Estimates, from a fitted model

# ML-estimated ionization energy [eV]; ML-estimated bulk modulus [GPa]; ML-estimated total thermal conductivity [W/(m K)]; ML-estimated band gap energy [eV]
V₀.₅₆₉₅P₀.₁₀₀₅S₂: 5.86, 20.7, 2.57, 1.26
Al₀.₈₃Ga₀.₁₇P: 6.28, 88, 23.8, 2.46
cubic ordered Al₀.₁₂₅In₀.₈₇₅As (No. 216): 5.39, 61, 7.1, 0.67
trigonal ZrSe₀.₈₇S₁.₁₃ (No. 164): 6.56, 37.1, 6.5, 1.45
Cr2PSe4: 5.40, 40.6, 2.85, 0.95
SnH₁₀C₄Br₄N₄: 6.63, 10.4, 1.25, 3.14
Li₄NBr: 3.95, 38.2, 2.35, 2.74
Ar₀.₉₇Ta₀.₀₃: 11.72, 2.80, 3.32, 10.80
ZnSrSF: 5.39, 66, 2.05, 3.03
OBr: 7.82, 8.9, 2.15, 3.40
KRb2P: 1.88, 16.4, 0.81, 0.95
Zn₂PbP₂: 4.73, 61, 2.60, 0.57
AgSr₄Ge₃S₁₀Cl: 6.32, 42.3, 0.63, 2.79
In₇AlNdSb₉: 4.79, 52, 1.62, 0.32
K₂Ge₄PtN₄Cl₂: 5.47, 49.1, 3.06, 2.59
H₁₆PdC₄S₄N₈Br₂: 6.54, 12.1, 1.61, 2.55